Estimates, from a fitted model

Columns: ML-estimated band gap [electron volts]; ML-estimated mean atomic volume [Å^3]
KAg2SbTe4 (I-42m) = 0.73 31.8
AgCe3SiS7 = 2.3 22.4
Zn1.1Ga1.8In0.01Ge0.09O4 = 4.5 10.66
FePTe = 0.31 16.71
Te0.95Se0.05O2 = 3.5 14.81
Ge0.9372Pd0.0598O = 2.3 15.91
PtAg2O2 (Immm, no. 71) = 0.44 13.77
KLuO2 = 6.0 15.29
AlMo4O8 = 1.1 10.86
Sb1.99Ni0.01O3 = 3.2 16.66
LiAlTe0.5S1.5O6 = 5.0 12.27
Na3W0.25Mo0.75ClO4 = 4.6 16.70
MgCe2TeO6 (P2_1/c, no. 14) = 2.5 13.75
Ba0.02Sr1.98MnNa1.86Se2O2 = 2.2 19.89
PtNa2S2 = 1.5 20.2
Na3PS3 = 3.5 22.1
SnIn6Sr3Se13 = 2.0 27.8
HfMgSb0.1N1.9 = 2.1 11.79
BaCNClO = 5.2 18.82
Mg4Ge3S9Cl2 = 3.1 22.4
PtNaCsSe2 = 1.6 28.1
Ga3CsGeO7 (Pna2_1, no. 33) = 4.7 14.80
Cu0.22Bi2Te0.05Se2.95 = 0.65 28.3
Gd0.03Ho0.97ScO3 = 5.9 12.30